Estimates from a network trained on simulations for possibly hypothetical materials (not calculations)

Au4CuCa2Ge3 [P-4m2] / ML-DFT (r2SCAN) / reflectance (650 nm) 53.9 %
Zn2Ag5Ca [Immm] / ML-DFT (r2SCAN) / longitudinal sound speed 3.60 km/s
HfAl [R-3m] / ML-DFT (r2SCAN) / resistivity times mean free path 28.1 ×10⁻¹⁶ Ω m²
YBr4 [C2/m] / ML-hybrid DFT (HSE06) / predicted least direct gap 3.60 eV
In5Pd2Zr4 [P2/m] / ML-DFT (r2SCAN) / interband ε2 (0.5 eV) 56
GaTi4C2 [C2/m] / ML-DFT (r2SCAN) / Young's modulus 249 GPa
Nb3Ta2Rb5O10F10 [Cm] / ML-r²SCAN, of the electrons alone, at long wavelengths / refractive index 1.79
NpBaRbO4 [I4mm] / ML-DFT (r2SCAN) / magnetisation 0.086 T
Al3Sr3SbSi2O14 [P321] / ML-r²SCAN+U and HSE06 / size of hydrostatic d 0.01 pC/N
CuBF5 [C2/c] / ML-DFT (r2SCAN) / electron mass (along c) 9.2 m_e
Ba3Sr12Y3Ti3P2Au12 [F-43m] / ML-DFT (r2SCAN) / colour CIELAB (L*) 73.1
Sr2ScPdO [P4/mmm] / ML-DFT (r2SCAN) / interband ε2 (1 eV) 16.1
AlZnLi4Sb3 [Cm] / ML-DFT (r2SCAN) / density 4.07 g/cm³
Sc2MgRuO6 [R-3], at 300 K / ML-DFT (r2SCAN) / median lifetime (heat carriers) 10.0 ps
Pd2Mo2CuZn4O15 [Cmc2_1] / ML-DFT (r2SCAN) / hole polaron binding 182 meV
Ag2CaGeTe4 [I222] / ML-DFT (r2SCAN) / net magnetic moment 0.000 μB per atom
NpCCl4F5 [R-3] / ML-r²SCAN+rVV10 and HSE06 / reflectance below the gap 0.0544
Cs2Cd2TeO6 [C2/m] / ML-r²SCAN shifted to the HSE06 gap / refractive index at long wavelengths 1.85
VLaNi2N2 [P-4m2] / ML-DFT (r2SCAN) / interband ε2 (1 eV) 23.2
ordered Mg0.8Hg0.2S [I-4] / ML-r²SCAN+rVV10 / hole density of states mass 4.5 m_e
Cr4O5F2 [P-1] / ML-r²SCAN+U / vibrational free energy (1000 K) -170 meV/atom
Zn4Sc3 [I4/mmm] / ML-DFT (r2SCAN) / highest plasma frequency 4.18 eV
In3Cu10Ge3Pt5 [P4mm] / ML-DFT (r2SCAN) / elastic constant (C66) 45.1 GPa
Pd8Ag2Ho5Y5 [I-4] / ML-DFT (r2SCAN) / reflectance (650 nm) 56.1 %
RuNb2Ta2 [I4/mmm] / ML-DFT (r2SCAN) / interband ε2 (3 eV) 18.8
Sn3AuSr2 [Pmm2] / ML-DFT (r2SCAN) / states at Fermi level with spin-orbit coupling 0.334 per eV per atom
C6H3B3F9Na3 [P-1] / ML-r²SCAN+rVV10 / distance to the next conduction band 0.09 eV
Cu6TlMgP2O10 [P2/c] / ML-DFT (r2SCAN) / electron mass (along c) 2.03 m_e
Zn2CaSb2 [P-3m1] / ML-DFT (r2SCAN) / vibrational free energy (600 K) -207 meV/atom
Co6RhMg [P4/mmm] / ML-DFT (r2SCAN) / spin polarisation of current 57 %
Si5Sb6 [Cmme] / ML-DFT (r2SCAN) / density 4.50 g/cm³
CuO3NH4I [P-1] / ML-r²SCAN+rVV10 shifted to the HSE06 gap / refractive index at long wavelengths 1.85